Estimates, from a fitted model

Columns: ML-estimated band gap [eV]; ML-estimated Debye temperature θ_D [K]; ML-estimated Young's modulus [GPa]
La₀.₉₄₀₈Pb₀.₀₁₉₂FeO₃ (space group Pnma, orthorhombic) 2.1 470 203
Nd₂K₂Sb₂S₉ 2.1 220 38.3
ZnSr₃O₄ 4.2 400 134
GaInCs₂S₄ 3.5 170 27.4
MgEu₂O₄ 3.4 420 172
Er₄Ge₂Se₃O₇ 2.6 330 129
Ga₁.₃₈Sb₀.₆₂Se₀.₃ 0.66 260 72
HgKSbS₄ 2.3 160 25.1
Fe₃P₀.₇₅As₀.₂₅O₇ 2.5 510 137
PPb3S4Cl 2.2 170 37.0
Li2V4O11 2.0 440 82
Na₄Si₀.₉Sn₀.₁Se₄ 2.7 210 25.9
Lu₀.₈₅Ho₀.₁₅NbO₄ 4.8 410 169
Si₀.₀₄₆Ge₀.₉₄₅Sn₀.₀₀₆₃Al₀.₀₀₂₇ 0.72 360 110
NbLiSe₂O₇ 3.8 360 76
In₂Tl₂SeO₃ 1.9 180 53